Surrogate-model predictions

Formula  Theory  Remark  Interfacial work of separation [J/m2]
YB2(10-11) on top of HoHg(111)  ML-predicted r2SCAN+rVV10  -  2.3
MgAg(110) on top of ZrRh3(110)  ML-predicted r2SCAN+rVV10  -  3.3
TiIr3(100) on top of Nb(110)  ML-predicted r2SCAN+rVV10  -  6
WB2(0001) on top of ZrGeTe4(010)  ML-predicted r2SCAN+rVV10  this method failed a lab check: work of separation  2.1
F-43m NbRuSb(110) on P-4m2 InGaSb2(112) [zincblende (110)]  ML-predicted r2SCAN+rVV10  -  2.1
Pm-3n Nb3Te(100) on I4/mmm TiAl3(001)  ML-predicted r2SCAN+rVV10  -  3.4
Fm-3m PtIn2(110) on P41212 Ti5Si4(101)  ML-predicted r2SCAN+rVV10  -  2.5
Im-3m Na(111) on Pm-3m TmTl(111)  ML-predicted r2SCAN+rVV10  -  1.1
BaAg5(0001) on top of bcc W(100)  ML-predicted r2SCAN+rVV10  -  2.9
Im-3m Mo(110) on Cmcm YGe3(001)  ML-predicted r2SCAN+rVV10  -  3.4
CoPt(001) on top of LiBr(100)  ML-predicted r2SCAN+rVV10  this method failed a lab check: work of separation  0.8
SbI3(0001) on top of RbSmS2(0001)  ML-predicted r2SCAN+rVV10  -  0.2